Estimates for ideal, clean interfaces

film of TlBiTe₂ (101̄4) [R3̄m] on CdTe (100) [F4̄3m] / ML-estimated r²SCAN+rVV10 / interface separation energy 0.56 J/m^2
film of PaIr₃ (110) [Pm3̄m] on CdSiAs₂ (110) [I4̄2d] / ML-estimated r²SCAN+rVV10 (remark: this method failed a lab check: work of separation) / interface separation energy 3.5 J/m^2
film of Ta₂Se (001) [P4/nmm] on Y₂C (0001) [R3̄m] / ML-estimated r²SCAN+rVV10 / interface separation energy 1.81 J/m^2
film of Ta₃Al₂C (100) [P4₁32] on GaF₃ (101̄4) [R3̄c] / ML-estimated r²SCAN+rVV10 (remark: this method failed a lab check: work of separation) / interface separation energy 2.14 J/m^2
film of TaNi₂ (001) [I4/mmm] on Ta₂Te₃ (201̄) [C2/m] / ML-estimated r²SCAN+rVV10 / interface separation energy 1.5 J/m^2
film of Bi (0001) [R3̄m] on InSb (111)A [F4̄3m] / ML-estimated r²SCAN+rVV10 (remark: this method failed a lab check: work of separation) / interface separation energy 0.54 J/m^2
V (110) on a MoN (101̄1) (δ-MoN structure) substrate / ML-estimated r²SCAN+rVV10 (remark: this method has passed no lab check, and failed one on pairs that react) / work of interfacial separation per unit area 5.18 J/m^2
I4/mmm Bi2O2Se(112) on Pmn21 AgCd2GaS4(110) / ML-estimated r²SCAN+rVV10 / interface separation energy 0.53 J/m^2
film of NbPd₃ (001) [I4/mmm] on AgLaOS (001) [P4/nmm] / ML-estimated r²SCAN+rVV10 (remark: this method failed a lab check: work of separation) / interface separation energy 2.59 J/m^2
film of CuAl₂ (211) [I4/mcm] on ZnTe (110) [F4̄3m] / ML-estimated r²SCAN+rVV10 (remark: this method failed a lab check: work of separation) / interface separation energy 0.74 J/m^2
film of TaN (100) [Fm3̄m] on KLaO₂ (0001) [R3̄m] / ML-estimated r²SCAN+rVV10 (remark: this method failed a lab check: work of separation) / interface separation energy 0.29 J/m^2
film of Si₃Ge (210) [P4̄m2] [diamond structure (310)] on TaBO₄ (110) [I4₁/amd] / ML-estimated r²SCAN+rVV10 / interface separation energy 1.42 J/m^2
film of Ir₃Si (001) [I4/mcm] on Ag₂F (101̄0) [P3̄m1] / ML-estimated r²SCAN+rVV10 / interface separation energy 2.07 J/m^2
film of AuSn (101̄1) [P6₃/mmc] on ErSb (100) [Fm3̄m] / ML-estimated r²SCAN+rVV10 / interface separation energy 1.3 J/m^2
film of V₂AlC (0001) [P6₃/mmc] on Ni₂B (101) [I4/mcm] / ML-estimated r²SCAN+rVV10 / interface separation energy 5.51 J/m^2
film of MgAu (110) [Pm3̄m] on Cu₂SnTe₃ (010) [Imm2] / ML-estimated r²SCAN+rVV10 / interface separation energy 0.85 J/m^2
film of YNi₂ (111) [Fd3̄m] on GaF₃ (0001) [R3̄c] / ML-estimated r²SCAN+rVV10 (remark: this method failed a lab check: work of separation) / interface separation energy 4.08 J/m^2
film of Pd₇Se₂ (100) [P2₁/c] on Ta₂GaC (0001) [P6₃/mmc] / ML-estimated r²SCAN+rVV10 / interface separation energy 4.35 J/m^2
film of CrB₄ (001) [Pnnm] on Ru (0001) [P6₃/mmc] / ML-estimated r²SCAN+rVV10 / interface separation energy 5.34 J/m^2
film of Fe (110) [Im3̄m] on PbO (100) [Pbcm] / ML-estimated r²SCAN+rVV10 (remark: this method failed a lab check: work of separation) / interface separation energy 1.01 J/m^2
film of NiB (110) [Cmcm] on NbAs (001) [I4₁md] / ML-estimated r²SCAN+rVV10 / interface separation energy 4.58 J/m^2
I4/mmm K2MgH4(001) on F-43m VFeSb(100) / ML-estimated r²SCAN+rVV10 / interface separation energy 1.12 J/m^2
film of YPt₂ (110) [Fd3̄m] on V₆Si₅ (011) [Ibam] / ML-estimated r²SCAN+rVV10 / interface separation energy 3.58 J/m^2
film of Pd₂₀Te₇ (011̄2) [R3̄] on IrGe₄ (101̄0) [P3₁21] / ML-estimated r²SCAN+rVV10 / interface separation energy 2.47 J/m^2
film of TiCoSb (110) [F4̄3m] on WS₂ (0001) [P6₃/mmc] / ML-estimated r²SCAN+rVV10 / interface separation energy 0.62 J/m^2
film of Fe₃Al (100) [Fm3̄m] on ScSe (100) [Fm3̄m] / ML-estimated r²SCAN+rVV10 / interface separation energy 1.84 J/m^2
film of NaI (110) [Fm3̄m] on CaBr₂ (100) [Pnnm] / ML-estimated r²SCAN+rVV10 / interface separation energy 0.36 J/m^2
film of MgAg (110) [Pm3̄m] on Sr₄P₂O (001) [I4/mmm] / ML-estimated r²SCAN+rVV10 (remark: this method failed a lab check: work of separation) / interface separation energy 1.06 J/m^2
film of BaSrTi₂O₆ (110) [I4mm] [perovskite (100)] on LaSF (001) [P4/nmm] / ML-estimated r²SCAN+rVV10 / interface separation energy 1.07 J/m^2
film of LuS (100) [Fm3̄m] on Sr₃Ti₂O₇ (001) [I4/mmm] / ML-estimated r²SCAN+rVV10 (remark: this method failed a lab check: work of separation) / interface separation energy 2.07 J/m^2
film of TmTl (110) [Pm3̄m] on PtCoO₂ (011̄2) [R3̄m] / ML-estimated r²SCAN+rVV10 / interface separation energy 3.14 J/m^2
film of NaCl (100) [Fm3̄m] on PtF₄ (100) [Fdd2] / ML-estimated r²SCAN+rVV10 / interface separation energy 0.92 J/m^2